Compound & Symmetry & Theory & Result \\
\hline
hexagonal Nb$_3$O$_6$V & #193 & ML-r2SCAN & elastic constant (C12) 133 GPa \\
orthorhombic In$_2$Pd$_3$PtZn$_8$Zr & #55 & ML-r2SCAN & states at Fermi level 0.324 per eV per atom \\
orthorhombic Nb$_2$Pt$_3$S$_8$ & #55 & ML-r2SCAN+SOC & valence spin splitting 0.00 meV \\
PdAsS & Pbcn & ML-r2SCAN & cohesive energy 3.73 eV/atom \\